Calculated results with some random noise added

| compound | space group | case | functional | remark | result |
|---|---|---|---|---|---|
| ferroelectric orthorhombic HfO2 | - | La–N complex (La_Hf–N_O) | approximate hybrid DFT (HSE06) | - | pair binding energy (energy cost of separating the pair) for (La_Hf-N_O)^{0} formed from La_Hf^{-} + N_O^{+} 0.77 eV |
| α-quartz SiO2 | P3221 | F on O's site next to a vacancy of Si | approximate hybrid DFT (HSE06) | the host may rearrange around F_O(0) | pair binding energy (energy cost of separating the pair) for neutral pair from neutral constituents 6.16 eV |
| monoclinic Ga2O3 | - | Fe–In complex (Fe_Ga–In_Ga) | approximate hybrid DFT (HSE06) | - | pair binding energy (energy cost of separating the pair) for (Fe_Ga-In_Ga)^{-} formed from Fe_Ga^{-} + In_Ga^{0} -0.01 eV |
| diamond cubic Si | - | Ga–Li complex (Ga_Si–Li_i) | approximate hybrid DFT (HSE06) | - | pair binding energy (energy cost of separating the pair) for Fermi level at the valence band maximum 0.4 eV |
| wurtzite GaN | P6_3mc, No. 186 | O–P complex (O_N–P_N) | approximate hybrid DFT (HSE06) | - | pair binding energy (energy cost of separating the pair) for Fermi level at the conduction band minimum 0.04 eV |
| 4H-SiC | - | As–Ga complex (As_Si–Ga_Si) | approximate hybrid DFT (HSE06) | - | pair binding energy (energy cost of separating the pair) for Fermi level at the conduction band minimum 0.57 eV |